Estimated by a model fitted to DFT

4H-silicon carbide, Be at the C position adjacent to a Fe interstitial by ML-estimated HSE (remark: shallow levels aren't counted) => transition level above valence band (+1/0) 0.91 eV
zincblende gallium antimonide in F-43m, cubic, Mn at the Ga position adjacent to a Sb-site vacancy by surrogate HSE (remark: shallow levels aren't counted) => transition level above valence band (0/-1) 0.42 eV
silicon-I, H interstitial adjacent to a Mn interstitial by ML-HSE (remark: shallow levels aren't counted) => transition level above valence band (+1/0) 0.67 eV
hafnium oxide in Pca21, orthorhombic, Se at the O position adjacent to Zr at the Hf position by estimated HSE (remark: shallow levels aren't counted) => transition level above valence band (+4/+2) 1.06 eV